| Compound | Symmetry | System | Method | Result |
|---|---|---|---|---|
| Sn(AsO₄)F | C2/m, #12 | - | ML-r2SCAN shifted to the HSE06 gap | real part of the complex refractive index at 589 nm 1.74 |
| MgSb₃ | R-3m, #166 | - | ML-r2SCAN+rVV10 | imaginary part of the interband dielectric function at 1 eV 22.4 |
| Y2Ir2Sn | C2/c | - | ML-r2SCAN meta-GGA | Debye sound velocity vD 2.22 km/s |
| Sr₂NiAl₄Si₃ | P-4m2, #115 | - | ML-r2SCAN meta-GGA | lowest of the three principal unscreened plasma energies 1.28 eV |
| ScTi₃V₃Ir | Cmcm, #63 | - | ML-r2SCAN meta-GGA | characteristic Debye temperature Θ 363 K |
| Bi₉Sb₂P₁₃ | Ama2, #40 | - | ML-r2SCAN+rVV10 | second-order elastic constant C66 33.4 GPa |
| GaAl₁₂ | Im-3, #204 | - | ML-r2SCAN meta-GGA | reflectance at the dip 81.0 % |
| In₂Si₆B₄O₂₁ | Pm, #6 | at T = 300 K | ML-r2SCAN meta-GGA | Wigner coherence term as a percentage of total κL 9.4 |